Estimates for ideal, clean interfaces

Pm-3m ZrIr3(100) on Pnma Ir2Si(010) by ML-estimated r2SCAN+rVV10 → W_sep 4.87 J/m2
film of Na(110) on ZnF2(100) by ML-estimated r2SCAN+rVV10 (remark: this method has passed no lab check, and failed one on pairs that react) → W_sep 1.13 J/m2
film of Rh(111) on LaGaO3(010) by ML-estimated r2SCAN+rVV10 (remark: this method failed a lab check: a work of adhesion's change between two substrates) → W_sep 2.1 J/m2
P6/mmm SrPd5(10-10) deposited on I4/m Ti5Se4(110) by ML-estimated r2SCAN+rVV10 → W_sep 2.31 J/m2
I41/amd LuVO4(110) deposited on I41/amd TbPO4(110) by ML-estimated r2SCAN+rVV10 → W_sep 1.48 J/m2
Pm-3m CoAl(110) deposited on P4/mmm NbIr(110) by ML-estimated r2SCAN+rVV10 → W_sep 5.04 J/m2
P-43m Cu3NbS4(100) deposited on I41/amd TiO2(112) by ML-estimated r2SCAN+rVV10 → W_sep 0.54 J/m2
P63/mmc Hf(10-11) deposited on Pm-3m ZrRu(111) by ML-estimated r2SCAN+rVV10 → W_sep 4.66 J/m2
Im-3m V(100) deposited on P63/mmc MoS2(0001) by ML-estimated r2SCAN+rVV10 (remark: this method failed a lab check: work of separation) → W_sep 2.35 J/m2
P-3m1 HfTe2(0001) on P4/mmm MnAl(001) by ML-estimated r2SCAN+rVV10 → W_sep 1.17 J/m2
Cr(110) on LaScO3(010) (orthorhombic perovskite structure) by ML-estimated r2SCAN+rVV10 (remark: this method failed a lab check: a work of adhesion's change between two substrates) → W_sep 1.74 J/m2
I4/mmm MoSi2(101) deposited on P63mc BeO(11-20) by ML-estimated r2SCAN+rVV10 (remark: this method failed a lab check: work of separation) → W_sep 0.53 J/m2
R-3m Ti8C5(01-12) deposited on F-43m AlSb(110) by ML-estimated r2SCAN+rVV10 (remark: this method failed a lab check: work of separation) → W_sep 1.81 J/m2
Pm-3m HoTl(111) on C2/m TaAs2(20-1) by ML-estimated r2SCAN+rVV10 → W_sep 2.26 J/m2
Fd-3m YPt2(111) deposited on Fm-3m Pd(110) by ML-estimated r2SCAN+rVV10 → W_sep 4.35 J/m2
P6422 TaSi2(10-10) on P3221 SiO2(10-11) by ML-estimated r2SCAN+rVV10 (remark: this method failed a lab check: work of separation) → W_sep 2.77 J/m2